# Neural-network predictions (not simulated directly)

| formula | method | remark | hole barrier from the first layer into the second [eV] |
|---|---|---|---|
| Ca0.5Pb0.5HfO3/LaAl0.25Sc0.75O3 interface on K0.5Na0.5NbO3(001) | an ML model of a dielectric-dependent hybrid + spin-orbit coupling | this method failed a lab check | 1.07 |
| β-(Al0.375Ga0.625)2O3/β-Al1.25In0.25Ga0.5O3 interface on β-AlGaO3(001) | an ML model of a dielectric-dependent hybrid + spin-orbit coupling | this method failed a lab check | 0.10 |
| La0.5Y0.5InO3/KNbO3 interface on BaHf0.75Ti0.25O3(001) | an ML model of a dielectric-dependent hybrid + spin-orbit coupling | this method failed a lab check | -0.28 |
| Sr0.5Pb0.5Zr0.25Ti0.75O3/LaAl0.25Sc0.75O3 interface on Sr0.5Pb0.5SnO3(001) | an ML model of a dielectric-dependent hybrid + spin-orbit coupling | this method failed a lab check | 0.83 |
| BiScO3/BiAl0.5Lu0.5O3 interface on LSAT(001) | an ML model of a dielectric-dependent hybrid + spin-orbit coupling | this method failed a lab check | 0.33 |
| AgNbO3/PbTiO3 on Sr0.5Pb0.5SnO3(001) | an ML model of a dielectric-dependent hybrid + spin-orbit coupling | this method failed a lab check | -0.27 |
| NaSbO3/La0.5Y0.5ScO3 interface on SrTiO3(001) | an ML model of a dielectric-dependent hybrid + spin-orbit coupling | this method failed a lab check | -0.91 |
| LaScO3/BaTiO3 interface on YInO3(001) | an ML model of a dielectric-dependent hybrid + spin-orbit coupling | this method failed a lab check | -0.32 |
| PbSnO3/Sr0.5Pb0.5Sn0.75Ge0.25O3 interface on GdScO3(001) | an ML model of a dielectric-dependent hybrid + spin-orbit coupling | this method failed a lab check | 0.06 |
| KNbO3/KNb0.25Sb0.75O3 interface on PrAlO3(001) | an ML model of a dielectric-dependent hybrid + spin-orbit coupling | this method failed a lab check | 0.59 |
| SrZr0.5Ti0.5O3/SrTiO3 interface on KTaO3(001) | an ML model of a dielectric-dependent hybrid + spin-orbit coupling | this method failed a lab check | -0.53 |
| BiGaO3/SrSnO3 interface on PbSnO3(001) | an ML model of a dielectric-dependent hybrid + spin-orbit coupling | this method failed a lab check | 1.43 |
| YGa0.75Sc0.25O3/LaAl0.75Ga0.25O3 interface on YGa0.75Sc0.25O3(001) | an ML model of a dielectric-dependent hybrid + spin-orbit coupling | this method failed a lab check | -0.16 |
| NaTa0.25Sb0.75O3/PbTiO3 interface on AgNbO3(001) | an ML model of a dielectric-dependent hybrid + spin-orbit coupling | this method failed a lab check | -1.80 |
| Ba0.5Sr0.5ZrO3/Sr0.5Ca0.5Zr0.75Ti0.25O3 interface on SrZr0.25Sn0.75O3(001) | an ML model of a dielectric-dependent hybrid + spin-orbit coupling | this method failed a lab check | -0.14 |
| SrTiO3/BiAl0.5Y0.5O3 interface on YInO3(001) | an ML model of a dielectric-dependent hybrid + spin-orbit coupling | this method failed a lab check | -0.23 |
| β-Al0.5In0.25Ga1.25O3/β-(Al0.375Ga0.625)2O3 interface on β-Al0.25Ga1.75O3(001) | an ML model of a dielectric-dependent hybrid + spin-orbit coupling | this method failed a lab check | 0.13 |
| β-Ga2O3/β-(Al0.75In0.25)2O3 interface on β-In0.25Ga1.75O3(010) | an ML model of a dielectric-dependent hybrid + spin-orbit coupling | this method failed a lab check | 0.26 |
| YAl0.25Lu0.75O3/Y0.5Bi0.5ScO3 interface on AgSbO3(001) | an ML model of a dielectric-dependent hybrid + spin-orbit coupling | this method failed a lab check | -0.58 |
| β-Al0.5In0.5GaO3/β-(Al0.125Ga0.875)2O3 interface on β-Al1.25In0.25Ga0.5O3(−201) | an ML model of a dielectric-dependent hybrid + spin-orbit coupling | this method failed a lab check | 0.47 |
| PbSnO3/AgSbO3 interface on LaAl0.5Ga0.5O3(001) | an ML model of a dielectric-dependent hybrid + spin-orbit coupling | this method failed a lab check | 0.00 |
| Sr0.5Pb0.5SnO3/Ba0.5Sr0.5Zr0.75Sn0.25O3 interface on PrScO3(001) | an ML model of a dielectric-dependent hybrid + spin-orbit coupling | this method failed a lab check | 1.04 |
| β-Al0.5In0.25Ga1.25O3/β-Al1.5Ga0.5O3 on β-Al0.25In0.25Ga1.5O3(010) | an ML model of a dielectric-dependent hybrid + spin-orbit coupling | this method failed a lab check | 0.23 |
| K0.5Na0.5TaO3/YAl0.5Lu0.5O3 interface on K0.5Ag0.5NbO3(001) | an ML model of a dielectric-dependent hybrid + spin-orbit coupling | this method failed a lab check | -0.25 |
| β-Al0.75In0.5Ga0.75O3/β-AlGaO3 interface on β-Ga2O3(010) | an ML model of a dielectric-dependent hybrid + spin-orbit coupling | this method failed a lab check | 0.05 |
| La0.5Bi0.5YO3/LaInO3 interface on K0.5Ag0.5NbO3(001) | an ML model of a dielectric-dependent hybrid + spin-orbit coupling | this method failed a lab check | 0.86 |
| AgTa0.75Sb0.25O3/CaZr0.75Sn0.25O3 interface on Ba0.5Sr0.5TiO3(001) | an ML model of a dielectric-dependent hybrid + spin-orbit coupling | this method failed a lab check | 0.93 |
| PbZrO3/Ba0.5Ca0.5Zr0.25Hf0.75O3 interface on La0.5Bi0.5ScO3(001) | an ML model of a dielectric-dependent hybrid + spin-orbit coupling | this method failed a lab check | 1.32 |
| Sr0.5Pb0.5TiO3/SrSnO3 interface on CaHfO3(001) | an ML model of a dielectric-dependent hybrid + spin-orbit coupling | this method failed a lab check | 1.75 |
| PbHfO3/SrHfO3 interface on LaScO3(001) | an ML model of a dielectric-dependent hybrid + spin-orbit coupling | this method failed a lab check | 1.28 |
| β-AlIn0.5Ga0.5O3/β-(Sc0.75Ga0.25)2O3 interface on β-Al0.5Ga1.5O3(−201) | an ML model of a dielectric-dependent hybrid + spin-orbit coupling | this method failed a lab check | 0.34 |
| AgTaO3/PbZrO3 interface on Ba0.5Pb0.5SnO3(001) | an ML model of a dielectric-dependent hybrid + spin-orbit coupling | this method failed a lab check | -0.25 |